Surrogate-model predictions

hexagonal PtSn(10-10) deposited on fcc Pt(100) by ML-r²SCAN+rVV10 => interfacial work of separation 3.17 J m⁻²
orthorhombic SrSn(111) deposited on bcc Mo(100) by ML-r²SCAN+rVV10 => interfacial work of separation 2.44 J m⁻²